Surrogate-model predictions for materials that may not exist (not simulated directly):

| Crystal | Symmetry | System | Theory | Result |
|---|---|---|---|---|
| hexagonal Ti$_{2}$GaN (0001)/cubic KI (100) interface | - | - | ML-r2SCAN+rVV10 | shortest interfacial contact distance 2.94 Å |
| CoAl$_{2}$SnO$_{6}$ | R3 | - | ML-r2SCAN+U and HSE06 | largest shear component of the piezoelectric strain tensor 1.85 pC/N |
| PdCrTiO$_{6}$ | P$\bar{3}$1c | - | ML-r2SCAN+U | T$_{D}$ derived from the average phonon frequency 749 K |
| BaTi$_{4}$(AsO$_{4}$)$_{6}$ | R$\bar{3}$ | calculated at 300 K | ML-r2SCAN | percentage contribution of tunneling to thermal conductivity 42.6 |
| MgBe3Te4 | P-43m | - | ML-r2SCAN+rVV10 shifted to the HSE06 gap | direct-transition absorption coefficient α(589 nm) 0.0 per μm |
| Nb2Ag | P42/mnm | - | ML-r2SCAN | lowest plasma frequency ω$_{p}$ 2.40 eV |
| Sr$_{3}$SiO$_{5}$ | P4/ncc | - | ML-r2SCAN | phonon free energy at 1000 K -256 meV atom⁻¹ |
| Sr$_{2}$ZnIn$_{2}$ | C2/m | - | ML-r2SCAN | bulk resistivity times mean free path along the axis where the product is largest 36.9 ×10⁻¹⁶ Ω m² |